Estimates from a network trained on simulations for materials that may not exist (not first-principles results)

## Ta2Mn4C3As3 (C2/c)
ML-DFT-r2SCAN results
ħω_p: 1.8 eV

## Pd6Ta2Ti (C2/m)
ML-DFT-r2SCAN results
ħω_p: 3.3 eV

## Ti4Pt2In5 (P2/m)
ML-DFT-r2SCAN results
ħω_p: 2.2 eV

## La5SbTe5 (C2/m)
ML-r2SCAN+rVV10 results
ħω_p: 2.9 eV

## FeTi4Sb2 (I4/mcm)
ML-DFT-r2SCAN results
ħω_p: 1.7 eV

## Ni4Fe4CaP15 (P-4m2)
ML-DFT-r2SCAN results
ħω_p: 1.9 eV

## IrRh4Mo (Cmmm)
ML-DFT-r2SCAN results
ħω_p: 6.0 eV

## Pd2FeSb2 (P-6m2)
ML-DFT-r2SCAN results
ħω_p: 3.7 eV